Estimates from a network trained on simulations for materials that may not exist (not calculations)

| compound | theory | remark | contact angle [degrees] |
|---|---|---|---|
| TiN (001)/Sr-terminated SrSnO3 (010) interface | ML-r2SCAN+rVV10 | this method failed a lab check | 117 |
| Au (001)/HfSi (111) interface | ML-r2SCAN+rVV10 | this method failed a lab check | 6 |
| Fe(110) on Si-ended V3Si(111) (A15 structure) | ML-r2SCAN+rVV10 | this method failed a lab check | 64 |
| Pb (001)/VSi-terminated V3Si (001) interface | ML-r2SCAN+rVV10 | this method failed a lab check | 0 |
| In (101)/Zr-terminated SrZrO3 (101) interface | ML-r2SCAN+rVV10 | this method failed a lab check | 67 |
| Al3Sc(111) on TiSi-ended Ti5Si3(10−11) (Mn5Si3 structure) | ML-r2SCAN+rVV10 | this method failed a lab check | 40 |
| K (110)/KCl (110) interface | ML-r2SCAN+rVV10 | this method failed a lab check | 51 |
| Pt(111) on C(111) (diamond structure) | ML-r2SCAN+rVV10 | this method failed a lab check | 91 |
| Sb (0001)/YAlO3 (100) interface | ML-r2SCAN+rVV10 | this method failed a lab check | 67 |
| Ru(0001) on LaB6(111) (calcium hexaboride structure) | ML-r2SCAN+rVV10 | this method failed a lab check | 94 |
| Os (0001)/YB6 (111) interface | ML-r2SCAN+rVV10 | this method failed a lab check | 98 |
| Ag (001)/ZrC (110) interface | ML-r2SCAN+rVV10 | this method failed a lab check | 31 |
| Ca (001)/La2SiO5 (100) interface | ML-r2SCAN+rVV10 | this method failed a lab check | 13 |
| Sn(100) on Pd2Si(11−21) (Fe2P structure) | ML-r2SCAN+rVV10 | this method failed a lab check | 0 |
| Ag(111) on Ga2O3(100) (β-gallia structure) | ML-r2SCAN+rVV10 | this method failed a lab check | 117 |
| CoAl (110)/CaCO3 (10−14) interface | ML-r2SCAN+rVV10 | this method failed a lab check | 140 |
| Ru (0001)/Sn-terminated CaSnO3 (010) interface | ML-r2SCAN+rVV10 | this method failed a lab check | 105 |
| V (110)/LiYF4 (112) interface | ML-r2SCAN+rVV10 | this method failed a lab check | 136 |
| Ni (111)/Mo2C (110) interface | ML-r2SCAN+rVV10 | this method failed a lab check | 45 |
| Au(001) on Nb2O5(100) (B-type pentoxide structure) | ML-r2SCAN+rVV10 | this method failed a lab check | 123 |
| Rh(111) on NiGe(011) (MnP structure) | ML-r2SCAN+rVV10 | this method failed a lab check | 75 |
| CuAu (101)/PtSi (111) interface | ML-r2SCAN+rVV10 | this method failed a lab check | 43 |
| Pd (001)/Sr-terminated SrSnO3 (010) interface | ML-r2SCAN+rVV10 | this method failed a lab check | 117 |
| Au (001)/WSi-terminated W5Si3 (110) interface | ML-r2SCAN+rVV10 | this method failed a lab check | 0 |